Approximate values from a learned model for materials that may not exist (not simulated directly)

Calculations on Ni2Si on ZnTe(110) with ML-r²SCAN yield a specific interfacial energy of 1.56 J/m².

Calculations on SmIn3Te5 in Imm2 with ML-r²SCAN+rVV10 yield a plasma frequency ωp of 2.16 eV.